Surrogate-model predictions

formula & method & remark & ideal work of separation (W$_{sep}$) [J m⁻²] \\
\hline
MnPd(101) on a Mg(0001) substrate & ML-r²SCAN+rVV10 & - & 2.5 \\
ScSi(010) on a TiS$_3$(10-1) substrate & ML-r²SCAN+rVV10 & this method failed a lab check: work of separation & 1.7 \\
P-3m1 SiTe2(10-10) on C2/m As2Te3(001) & ML-r²SCAN+rVV10 & this method failed a lab check: work of separation & 0.2 \\
Pm-3m TaIr3(110) on F-43m GaAs(110) & ML-r²SCAN+rVV10 & this method failed a lab check: work of separation & 3.3 \\